Estimated by a model fitted to DFT

| formula | method | remark | interfacial work of separation [J m-2] |
|---|---|---|---|
| Pbam Y4C5(110)/Immm K2PtS2(001) interface | ML-r²SCAN+rVV10 | this method failed a lab check: work of separation | 0.97 |
| P6_3/mmc ScAl3C3(0001)/C2/m MnPS3(001) interface | ML-r²SCAN+rVV10 | - | 1.19 |
| P2_1/m MoTe2(001)/R-3m RbTmS2(10-14) interface | ML-r²SCAN+rVV10 | this method failed a lab check: work of separation | 0.33 |
| Cmcm Pd3S(001)/I4_1/a BaMoO4(101) interface | ML-r²SCAN+rVV10 | this method failed a lab check: work of separation | 0.79 |
| Fd-3m HfMo2(111)/F-43m BAs(110) interface | ML-r²SCAN+rVV10 | this method failed a lab check: work of separation | 3.64 |
| Pnma Ni2Si(101)/P-6m2 WN(10-10) interface | ML-r²SCAN+rVV10 | - | 2.12 |
| P6_3/mcm Ti5Si3(10-10)/Im-3m Cr(110) interface | ML-r²SCAN+rVV10 | - | 4.16 |
| Fm-3m SrCl2(111)/Pnma BaCu2Se2(101) interface | ML-r²SCAN+rVV10 | - | 0.36 |
| I4/mmm MoSi2(001)/Im-3m Nb(111) interface | ML-r²SCAN+rVV10 | - | 4.54 |
| P4/mmm BaNb4O6(001)/Fm-3m SnF3(100) interface | ML-r²SCAN+rVV10 | this method failed a lab check: work of separation | 1.01 |
| Cmcm HfGe2(010)/P-31c Ti6O(10-10) interface | ML-r²SCAN+rVV10 | - | 3.63 |
| Pm-3m ZrRu(110) on P63/mmc MoSe2(0001) | ML-r²SCAN+rVV10 | this method failed a lab check: work of separation | 1.4 |
| P4/mmm TaRu(111)/F-43m SiC(110) interface | ML-r²SCAN+rVV10 | this method failed a lab check: work of separation | 4.23 |
| P6_3/mmc Be(0001)/Im-3m Mo(100) interface | ML-r²SCAN+rVV10 | - | 4.25 |
| Fm-3m Au(111) on R-3 CrI3(0001) | ML-r²SCAN+rVV10 | this method failed a lab check: work of separation | 0.47 |
| P6/mmm ThIr5(0001) on I4/mmm Y2BiO2(001) | ML-r²SCAN+rVV10 | - | 3.63 |
| I4/mcm CoSn2(110)/R-3m NiCl2(0001) interface | ML-r²SCAN+rVV10 | this method failed a lab check: work of separation | 0.3 |
| Pnma SrRuO3(010)/P4/nmm PrOCl(001) interface | ML-r²SCAN+rVV10 | this method failed a lab check: work of separation | 0.89 |
| Pm-3n V3Sb(100)/Pnma Ni2Ge(001) interface | ML-r²SCAN+rVV10 | - | 4.17 |
| P4_2/mnm ZnF2(101)/I-42m Cu2HgSiTe4(110) interface | ML-r²SCAN+rVV10 | - | 0.39 |
| Pm-3m LuMg(111)/Fm-3m CeO2(111) interface | ML-r²SCAN+rVV10 | this method failed a lab check: work of separation | 2.47 |
| I-42d ZnSiAs2(110) on I-42d ZnSnP2(110) | ML-r²SCAN+rVV10 | - | 1.86 |
| Im-3m V(100)/R-3m Bi2GeTe4(0001) interface | ML-r²SCAN+rVV10 | this method failed a lab check: work of separation | 2.35 |
| P4/mmm CoPt(100)/C2/c Cu6Sn5(001) interface | ML-r²SCAN+rVV10 | - | 3.42 |